Estimates from a network trained on simulations (not simulated directly).

Calculations on Li₁₅Ir₃C₄O₈ [P2₁/m] with ML-DFT-r2SCAN yield an estimated band gap Eg of 0.23 eV.